Zn0.75Cd0.25Te/In0.875Ga0.125As on In0.75Al0.25As(001) / ML-HSE06+SOC (remark: this method failed a lab check) / valence-band offset (Zn0.75Cd0.25Te minus In0.875Ga0.125As) 0.07 eV